formula; symmetry; case; theory; median phonon lifetime (heat-carrying modes) [ps]
Ba2Te3; Cmc21; at 300 K; ML-r²SCAN+rVV10; 4
HoSnF7; P21/c; at 300 K; ML-r2SCAN meta-GGA; 8